Surrogate-model predictions

ML-predicted HSE06 predicts that a nearest-neighbor pair of a Be interstitial and substitutional Be on the Al sublattice in wurtzite AlN (remark: shallow levels aren't counted) has a ε(+1/-1) − E_V of 4.71 eV. surrogate HSE06 gives Nb hopping via vacancies in YOF (space group R-3m) (rhombohedral, on Y's site, paired with a vacancy of Y, charge -1) a migration barrier of 3.43 eV. estimated HSE06 predicts that Ti substituting for Zr in the first coordination shell of Be substituting for Zr in monoclinic ZrO2 (space group P21/c) (remark: shallow levels aren't counted) has a position of the +2/+1 level above the VBM of 0.39 eV. estimated HSE06 gives a tungsten atom occupying a hafnium site paired with a chromium atom at an interstitial site in monoclinic HfO2 (remark: shallow levels aren't counted) a thermodynamic charge transition level (+6/+5) from the valence band of 0.73 eV. ML-HSE06 predicts that the Be_Si-O_i complex in α-quartz SiO2 has a binding energy (positive if they attract) (between neutral defects) of 2.77 eV. ML-r2SCAN predicts that In_i^+3 in rutile GeO2 has a migration barrier of 0.58 eV. ML-HSE06 predicts that the B_Mo-Lu_Mo complex in bulk 2H-MoS2 has a pair binding energy at total charge -2 of 0.23 eV. ML-HSE06 gives a hafnium atom occupying a gallium site paired with a carbon interstitial in β-Ga2O3 (remark: shallow levels aren't counted) a +3/+2 level, VBM-referenced of 1.92 eV. ML-predicted r2SCAN gives vacancy-assisted Se on N sites (with V_N) in charge state -2 in β-Si3N4 a long-range migration barrier of 5.08 eV. estimated HSE06 gives Ru on interstitial sites, q = 0 in α-Al2O3 a diffusion barrier of 2.27 eV. estimated HSE06 predicts that a nearest-neighbor pair of an extra, interstitial N atom and a Ga_i interstitial in wurtzite GaN has an equilibrium binding energy at the valence band's top of -1.3 eV. ML-HSE06 predicts that a complex of interstitial Na and a single Ti atom replacing Ga at nearest-neighbour separation in InGaZnO4 (space group P2/m) (an ordered alloy) has an energy released by the reaction Ti_Ga(+1) + Na_i(+1) → Ti_Ga–Na_i(+2) of -0.28 eV. estimated HSE06 gives one B atom in place of a host N atom and substitutional Y on the B site side by side in h-BN a binding energy for B_N(0) + Y_B(+1) → B_N–Y_B(+1) of 2.3 eV. ML-predicted r2SCAN gives Ta interstitial carrying total charge +2 in Ge (space group Fd-3m) (diamond-cubic) a migration enthalpy of 1.72 eV. ML-estimated HSE06 predicts that the Te_Si-Mn_i pair in silicon has a binding energy (positive if they attract) (Te_Si(0) + Mn_i(0) → Te_Si–Mn_i(0)) of 0.8 eV. surrogate HSE06 gives substitutional aluminum on the carbon sublattice paired with an O_i interstitial in 4H-SiC (space group P63mc) a binding energy (positive if they attract) (Fermi level at mid-gap) of 1.1 eV. ML-HSE06 predicts that Nb on Mg's site next to a vacancy of Mg in rock-salt MgO (remark: shallow levels aren't counted) has a transition level for 0/-1 relative to the VBM of 4.55 eV. ML-predicted HSE06 predicts that a nearest-neighbor pair of a C atom at an interstitial site and P replacing a Ge atom in zinc-blende SiGe (an ordered alloy) has a binding energy of the pair in charge state -1 of 1.4 eV. surrogate HSE06 predicts that Ca replacing a W atom paired with a Sr atom occupying a W site in 2H-WSe2 has a binding energy associated with Ca_W(-2) + Sr_W(-1) → Ca_W–Sr_W(-3) of 0.49 eV. surrogate HSE06 predicts that a nearest-neighbor pair of a Ta atom occupying a Ga site and Fe at a Ga site in zinc-blende GaAs has a reaction energy gain for Fe_Ga(-1) + Ta_Ga(+2) → Fe_Ga–Ta_Ga(+1) of 0.66 eV. estimated HSE06 gives a nearest-neighbor pair of a C_S substitution and C at a S site in 2H-WS2 (space group P63/mmc) a binding energy with the Fermi level at mid-gap of 0.92 eV. ML-r2SCAN gives mobile interstitial Ru with charge +2 in BeO (space group P63mc) (wurtzite) a migration enthalpy of 2.63 eV. surrogate HSE06 predicts that a complex of substitutional F on the P sublattice and O in place of one P atom in zinc-blende InP (space group F-43m) has a binding energy (positive if they attract) (F_P(0) + O_P(+1) → F_P–O_P(+1)) of 0.76 eV. ML-HSE06 predicts that Te on S's site next to interstitial H in zinc-blende ZnS (remark: shallow levels aren't counted) has a ε(+1/-1) − E_V of 2.22 eV.